Machine-learning estimates, not calculations

surrogate hybrid DFT (HSE06) gives Mn in an interstitial position next to vanadium in an interstitial position in silicon a binding energy Eb (> 0 is attractive) for Mnᵢ× + vanadiumᵢ× -> (Mnᵢ–vanadiumᵢ)× of 1.29 eV.
estimated HSE06 gives Ga on Sb's site next to interstitial Fe in GaSb-I a binding energy in the neutral charge state of 1.02 eV.
ML-predicted HSE06 predicts that a vacant Si site adjacent to Cu at an interstitial site in 4H-SiC has a complex binding energy with E_F at the valence band's top of 1.94 eV.
surrogate HSE06 predicts that Cd on the Ga sublattice as a nearest neighbour of Al on the In sublattice in crystalline InGaZnO4, with Ga and Zn ordered in rows has a pair binding energy (Al_In(0) + Cd_Ga(0) → Al_In–Cd_Ga(0)) of 0.25 eV.
ML-estimated HSE06 gives the Ga_N-Ge_Si complex in β-Si3N4 a binding energy with pair and constituents neutral of 0.57 eV.
ML-estimated HSE06 gives an interstitial Li atom and Ge substituting for Al side by side in wurtzite AlN (space group P63mc) a stabilization energy of the pair in Ge_Al(-1) + Li_i(-1) → Ge_Al–Li_i(-2) of 1.22 eV.
ML-predicted HSE06 predicts that a complex of C on the As sublattice and the Be_i defect at nearest-neighbour separation in zinc-blende GaAs has a neutral complex dissociation energy of 1.82 eV.
ML-predicted HSE06 gives P on the O sublattice in the first coordination shell of an empty In lattice site in c-In2O3 a binding energy associated with P_O(0) + v_In(0) → P_O–v_In(0) of 5.34 eV.
ML-predicted HSE06 gives a complex of Ge substituting for Al and the Fe_i defect at nearest-neighbour separation in α-Al2O3 a binding energy (positive if they attract) (Ge_Al(+1) + Fe_i(+3) → Ge_Al–Fe_i(+4)) of -1.42 eV.
ML-estimated HSE06 gives F at a site normally held by O paired with B on the Zr sublattice at nearest-neighbour distance in monoclinic ZrO2 a binding energy (positive if they attract) (between neutral defects) of 4.81 eV.
ML-estimated HSE06 gives substitutional silicon on the boron sublattice next to a nickel interstitial in zinc-blende BAs an energy lowering upon pairing, Si_B(+1) + Ni_i(0) → Si_B–Ni_i(+1) of -0.02 eV.
estimated HSE06 gives N at an interstitial site as a nearest neighbour of the Al-on-Mg substitution in B1 MgO a binding energy evaluated at the conduction band's bottom of 0.85 eV.